These calculated values have been blurred a little, so none is exact

approximate HSE06 gives Si substituting for Hf as a nearest neighbour of an interstitial H atom in polar orthorhombic HfO2 a Fermi-level-dependent binding energy at the conduction band's bottom of -0.45 eV.
approximate HSE06 gives a single Ge atom replacing Si as a nearest neighbour of the Si monovacancy in 4H-SiC (remark: Ge_Si–v_Si can rearrange into a lower defect; v_Si can rearrange into a lower defect) a complex binding energy for total charge -1 of 0 eV.